## GeCN3H6I3 (P21/c), (110) surface, from the bulk band edges
ML-hybrid DFT (HSE06) results
ionization potential: 6.30 eV

## SnPb2SeO2 (010) surface (P-1), from the bulk band edges
ML-hybrid DFT (HSE06) results
ionization potential: 4.59 eV

## CsPa3O8 (01-12) surface (R-3m), from the bulk band edges
ML-r²SCAN+rVV10 results
ionization potential: 5.75 eV

## CeAl2O4Cl (P-1), (010) surface, from the bulk band edges
ML-r²SCAN+U results
ionization potential: 5.06 eV

## YCuO3 (110) surface (Pnma), from the bulk band edges
ML-hybrid DFT (HSE06) results
ionization potential: 7.42 eV

## BaRaCuP2O8 (510) surface (C2), from the bulk band edges
ML-DFT (r2SCAN) results
ionization potential: 6.21 eV

## PtInF6 (P-1), (101) surface, from the bulk band edges
ML-hybrid DFT (HSE06) results
ionization potential: 9.04 eV

## As2VO2(PO4) (C2/m), (100) surface, from the bulk band edges
ML-hybrid DFT (HSE06) results
ionization potential: 6.88 eV

## Co2Ge2SeSO12 (P4bm), (001) surface, from the bulk band edges
ML-hybrid DFT (HSE06) results
ionization potential: 7.73 eV

## SrI2 (0001) surface (P-3m1), from the bulk band edges
ML-hybrid DFT (HSE06) results
ionization potential: 7.27 eV

## Sr2Mn(PuO4)(Pu2O7) (P21/c), (001) surface, from the bulk band edges
ML-r²SCAN+U results
ionization potential: 5.25 eV

## Rb2GeO2S (010) surface (P-1), from the bulk band edges
ML-hybrid DFT (HSE06) results
ionization potential: 4.64 eV

## CuNb2F14 (110) surface (C2), from the bulk band edges
ML-DFT (r2SCAN) results
ionization potential: 9.93 eV

## AgAlW2O8 (010) surface (P2/c), from the bulk band edges
ML-hybrid DFT (HSE06) results
ionization potential: 7.09 eV

## TiAl3Fe2O8 (11-1) surface (C2/c), from the bulk band edges
ML-r²SCAN+U results
ionization potential: 4.22 eV

## Ba3AlAs3 (100) surface (Cmce), from the bulk band edges
ML-hybrid DFT (HSE06) results
ionization potential: 3.23 eV